Compound  Space group  System  Theory  Remark  Result
Hf5Ga3P  P6_3/mcm, no. 193  -  ML-r2SCAN  -  formation energy -0.77 eV/atom
RbCdCl3  Pnma  (101) surface  ML-r2SCAN+rVV10  -  surface energy 0.34 J/m2
CaSeS4 (001)  I-4, no. 82  from the bulk band edges  ML-HSE06  -  ionization energy 6.59 eV
Ti2MoSi  P4/mmm, no. 123  -  ML-r2SCAN  -  estimated band gap 0.00 eV
amorphous Y53Hf47 oxynitride with 5% N  -  -  ML-r2SCAN+rVV10  a learned potential made the glass  density 7.23 g/cm³
Ta6W5Cr  Immm  (013) surface  ML-r2SCAN  -  work function 4.28 eV
ZrSi  Pnma, no. 62  silicon interstitial migration, path: the easiest  ML-r2SCAN on a learned potential's paths  -  migration barrier 1.02 eV
Hf2GaAl  C2/m  (001) surface  ML-PBEsol  -  work function 4.04 eV
amorphous 38.6Y2O3·57.1SiO2·4.3Ta2O5  -  -  ML-r2SCAN  a learned potential made the glass  estimated gap with tail states 4.41 eV
BaCa2Se3 (001)  Pbca, no. 61  -  ML-r2SCAN+rVV10  -  ionization energy 4.61 eV
1L-SnS2/MoSi2 (110) interface  -  -  ML-r2SCAN+rVV10 with HSE06 band edges  this method failed a lab check  electron barrier 0.32 eV
Ca3Ag3As3PbO13  Cmcm, no. 63  -  ML-HSE06  -  estimated band gap 3.48 eV
NpAsS  P2_1/m, no. 11  -  ML-r2SCAN  -  plasma frequency 1.39 eV
ZnTe  P6422  interstitial Na  an ML model of the study of a defect (r2SCAN+rVV10, against HSE06's band edges)  further charges may be stable  defect's formation energy in mid-gap, under the growth that favours it 1.01 eV
Fm-3m NaBr(100) on Fm-3m CaF2(111)  -  -  ML-r2SCAN+rVV10 with HSE06 band edges  -  valence offset (film less substrate) 2.92 eV
Cu3MgO  Pm-3m, no. 221  -  ML-r2SCAN+rVV10  -  shear modulus 37.9 GPa